Surrogate-model predictions

## wurtzite GaN, substitutional Be on the Ga site with the Zr_Ga substitutional defect as its nearest neighbour
ML-predicted HSE06 results
binding energy (positive if they attract) (between neutral defects): 3.39 eV

## monoclinic HfO2 in P21/c, Br at an O site next to C on the Hf site
ML-HSE06 results
binding energy for Br_O(+3) + C_Hf(+2) → Br_O–C_Hf(+5): 1.83 eV

## cubic Y2O3 in Ia-3, vacant Y site immediately neighbouring Mg at a site normally held by Y
ML-HSE06 results
remark: shallow levels aren't counted
transition level above valence band (0/-1): 1.61 eV

## 4H-SiC, nearest-neighbour pair of the N_C substitutional defect and Al at a site normally held by Si
ML-predicted HSE06 results
binding energy (positive if they attract) (Fermi level at mid-gap): 0.96 eV

## HfZrO4 in Pc, W_Hf substitutional defect with Sc substituting for Hf as its nearest neighbour, an ordered alloy
estimated HSE06 results
remark: shallow levels aren't counted
ε(-2/-4) − E_V: 5.11 eV

## Si-I, nearest-neighbour configuration of the Cr interstitial and O at an interstitial site
estimated HSE06 results
binding energy of the neutral pair: 0.55 eV

## alpha-Al2O3, interstitial Fe beside the O vacancy
surrogate HSE06 results
remark: shallow levels aren't counted
transition level above valence band (+3/+2): 2.26 eV

## rhombohedral LaAlO3, single Ta atom replacing Al directly beside one Li atom in place of a host Al atom
estimated HSE06 results
remark: shallow levels aren't counted
transition level below conduction band (+1/0): 4.71 eV